Here, YAg(WO4)2 (space group P2/c) has an ML-estimated band-gap energy of 3.7 electron volts.
Here, AgAuSe<sub>4</sub> has an ML-estimated band-gap energy of 0.48 electron volts.
Here, P<sub>0.7</sub>Bi<sub>0.3</sub> has an ML-estimated band-gap energy of 0.47 electron volts.
Here, AgBi(GeS<sub>3</sub>)<sub>2</sub> has an ML-estimated band-gap energy of 1.8 electron volts.
Here, Sb<sub>0.5</sub>Hf<sub>0.5</sub>F<sub>0.4</sub>O<sub>1.6</sub> has an ML-estimated band-gap energy of 3.1 electron volts.
Here, ZnO<sub>0.12</sub>Se<sub>0.88</sub> has an ML-estimated band-gap energy of 2.4 electron volts.
Here, RhBr<sub>3</sub> (rhodium tribromide) has an ML-estimated band-gap energy of 1.2 electron volts.
Here, Eu2B5IO9 has an ML-estimated band-gap energy of 3.9 electron volts.
Here, CsLuCd0.9Zn0.1Te3 has an ML-estimated band-gap energy of 1.7 electron volts.
Here, AlN(TiO<sub>4</sub>)<sub>2</sub> has an ML-estimated band-gap energy of 3.1 electron volts.
Here, MgBr<sub>0.02</sub>F<sub>1.98</sub> has an ML-estimated band-gap energy of 11.9 electron volts.
Here, Cs<sub>0.2</sub>Rb<sub>0.8</sub>Ag<sub>3</sub>S<sub>2</sub> has an ML-estimated band-gap energy of 1.7 electron volts.